Crystal; Space group; Theory; Result
Al4Sc4Sn; C2/m, monoclinic; ML-r2SCAN+rVV10; imaginary part of the interband dielectric function at 0.75 eV 40
P2SSe3; Pm, monoclinic; ML-r2SCAN+rVV10; 13 component of the elastic stiffness tensor in Voigt notation 8 GPa